Rough figures, taken from calculations and perturbed at random

Q: What does approximate HSE06 give for C substituting for O beside Al on the Hf site in HfZrO4 [Pc] (an ordered alloy)?
A: The thermodynamic 0/-3 level above the valence band is 3.79 eV.

Task: estimate the approximate HSE06 result for Si substituting for Hf next to Sr occupying one Hf site in monoclinic HfO2 [P21/c] (remark: the host may rearrange around Si_Hf–Sr_Hf(0)).
Answer: thermodynamic charge transition level (0/-2) from the valence band 1.89 eV

Q: What does approximate HSE06 give for the nearest-neighbour pair of Mg occupying one Si site and Si occupying one C site in 4H-SiC?
A: The thermodynamic -1/-2 level above the valence band is 2.26 eV.

Task: estimate the approximate HSE06 result for the first-neighbour pair formed by N substituting for O and one Ca atom in place of a host Zr atom in monoclinic ZrO2.
Answer: transition level above valence band (+3/+2) 1.46 eV

Task: estimate the approximate HSE06 result for Cl on O's site next to N on O's site in α-Al2O3 [R-3c].
Answer: position of the +1/0 level above the VBM 2.04 eV